Rough figures, taken from calculations and perturbed at random

approximate DFT-HSE06 predicts that Be on Ga's site next to F on N's site in wurtzite GaN (space group P63mc) has a transition level ε(+1/-1) measured from the VBM of 2.6 eV.